Task: estimate the ML-r²SCAN result for CaPd2GeP (I4mm).
Answer: ε1 at 633 nm -1.4

Task: estimate the ML-r²SCAN result for Au3MgAl (R-3m, No. 166).
Answer: ε1 at 633 nm -17.3

Q: What does ML-r²SCAN give for In11Al (P6/mmm, No. 191)?
A: The ε1 at 633 nm is -44.2.

Task: estimate the ML-r²SCAN result for SrRh2SnBi (P4/nmm, No. 129).
Answer: ε1 at 633 nm -4.3